Learned estimates of DFT results for known or invented materials (not simulated directly).

According to ML-r²SCAN+U, SnBaF6 (space group R-3) has an electron mass (in the ab plane) of 0.6 m_e.
At the ML-r²SCAN+rVV10 level, Cs2Yb2BiSb (space group P4mm) shows an electron mass (in the ab plane) of 0.5 m_e.
According to ML-r²SCAN+rVV10, Ba5Sn4S13 (space group I4/mmm) has an electron mass (in the ab plane) of 0.27 m_e.
At the ML-r²SCAN+rVV10 level, Ra2CuO2N (space group R-3m) shows an electron mass (in the ab plane) of 0.9 m_e.
According to ML-DFT-r2SCAN, Ag3I2F (space group I4/mmm) has an electron mass (in the ab plane) of 0.25 m_e.
At the ML-r²SCAN+U level, KZnCoF6 (space group P-31c) shows an electron mass (in the ab plane) of 40 m_e.
At the ML-DFT-r2SCAN level, RbLuMo2O8 (space group P-3m1) shows an electron mass (in the ab plane) of 1.2 m_e.
At the ML-r²SCAN+rVV10 level, ordered Ba0.75Ca0.25In2Po4 (space group I422) shows an electron mass (in the ab plane) of 0.20 m_e.
According to ML-r²SCAN+rVV10, Ba5Hf4S13 (space group I4/mmm) has an electron mass (in the ab plane) of 0.20 m_e.
At the ML-r²SCAN+rVV10 level, Fr2TaSCl5 (space group I4mm) shows an electron mass (in the ab plane) of 1.7 m_e.
At the ML-DFT-r2SCAN level, Tl2MgF5 (space group P4/mmm) shows an electron mass (in the ab plane) of 0.8 m_e.
At the ML-r²SCAN+rVV10 level, Cs3Fr5H8 (space group R-3m) shows an electron mass (in the ab plane) of 0.4 m_e.
According to ML-DFT-r2SCAN, KNa2S(SH) (space group I4mm) has an electron mass (in the ab plane) of 0.4 m_e.
At the ML-DFT-r2SCAN level, molybdenum triselenide (MoSe3) (space group P6_3) shows an electron mass (in the ab plane) of 1.0 m_e.
According to ML-r²SCAN+rVV10, magnesium perchlorate (Mg(ClO4)2) (space group R-3) has an electron mass (in the ab plane) of 0.6 m_e.
According to ML-DFT-r2SCAN, Li14MgGe4 (space group I-42d) has an electron mass (in the ab plane) of 0.4 m_e.
At the ML-DFT-r2SCAN level, lanthana (La2O3) (space group P-3m1) shows an electron mass (in the ab plane) of 1.3 m_e.
At the ML-DFT-r2SCAN level, CsAuN2 (space group P4/mmm) shows an electron mass (in the ab plane) of 0.7 m_e.
At the ML-DFT-r2SCAN level, NaPbYF6 (space group P4_2nm) shows an electron mass (in the ab plane) of 1.6 m_e.
At the ML-r²SCAN+rVV10 level, RbYCdBr6 (space group P-31c) shows an electron mass (in the ab plane) of 0.7 m_e.
At the ML-DFT-r2SCAN level, Mg3(NbO4)2 (space group I-4) shows an electron mass (in the ab plane) of 4 m_e.
At the ML-r²SCAN+rVV10 level, LiCuIn2Te4 (space group I-4) shows an electron mass (in the ab plane) of 0.13 m_e.
According to ML-r²SCAN+U, TlNi(SeO4)2 (space group R-3) has an electron mass (in the ab plane) of 6 m_e.
According to ML-r²SCAN+rVV10, CdRuCl6 (space group P-31m) has an electron mass (in the ab plane) of 18 m_e.